These calculated values have been blurred a little, so none is exact.

Approximate r²SCAN with HSE06 band edges p-type barrier height for ZrBi on Si(110) (remark: this method failed its lab check): 0.80 eV.
For the conduction band lineup (film measured from the substrate) of GaAs (100) covered by LaN (100), approximate r²SCAN+rVV10 with HSE06 band edges yields about -1.37 eV.
The approximate r²SCAN+rVV10 work of separation W_sep for Na(110) on B-ended YB2(0001) (aluminium diboride structure) is 1.84 J/m².
In approximate r²SCAN with HSE06 band edges, the n-type barrier height associated with ScGe/Ge (110) is about 0.7 eV.
The binding energy E_b (energy cost of separating the pair) for O_N′ + S_N^• → (O_N–S_N)^× obtained with approximate DFT-r2SCAN for O on N's site next to S on N's site in wurtzite AlN (P63mc) is 1.5 eV.
Approximate r²SCAN+rVV10 with HSE06 band edges valence band lineup (bottom layer measured from the top layer) for a bilayer with ZrNI on top of MgAl2Se4 (remark: this method failed a lab check: barrier for holes): -0.1 eV.
The predicted ΔE relative to the closest pair (lowest found, q = 0, d = 4.37 Å) for the carbon–sulfur complex (C_N–S_N) in wurtzite AlN (P6_3mc), using approximate DFT-r2SCAN, is about 0.09 eV.
What does approximate DFT-HSE06 give for the binding energy E_b (energy cost of separating the pair) for neutral defects of In on Ge's site next to Si on Ge's site in diamond-cubic Ge (Fd-3m)? about -0.01 eV.
The approximate DFT-HSE06 result for the binding energy E_b (energy cost of separating the pair) for neutral defects of the barium–strontium complex (Ba_Hf–Sr_Hf) in monoclinic HfO2 (remark: the host may rearrange around Ba_Hf–Sr_Hf(0); the host may rearrange around Ba_Hf(0); the host may rearrange around Sr_Hf(0)) is about 1.80 eV.
The approximate r²SCAN (VASP, relaxed, k points: 4) functional places the electron barrier height shift for the As-doped a-Ni0.50Si0.50/Si contact (sample 3, dopant on Si site 1 in plane 2, with 4 Si neighbors) at -0.59 eV.
According to approximate DFT-HSE06, the binding energy E_b (energy cost of separating the pair) for neutral defects for the molybdenum–fluorine complex (Mo_In–F_i) in cubic In2O3 (remark: F_i can rearrange into a lower defect) equals 2.64 eV.
What does approximate DFT-r2SCAN give for the segregation energy from bulk GaN of interstitial F at the Al0.25Ga0.75N/GaN(0001) interface (2.85·10¹⁴ at./cm²)? -0.15 eV.
